- BaMgMn2Si2 (space group I4/mmm): ML-r2SCAN B0 53 GPa
- orthorhombic IrNiGe2 (space group Pmc2_1): ML-r2SCAN predicted VBM–CBM gap 0.00 eV
- YbGa3 (space group P63/mmc), (30-31) surface: ML-r2SCAN workfunction 3.92 eV
- Zn2O2(SO3) (space group P21/c), Zn and S on each other's sites, charge: 0: ML-r²SCAN+U antisite pair formation energy (nearby sites) 4.75 eV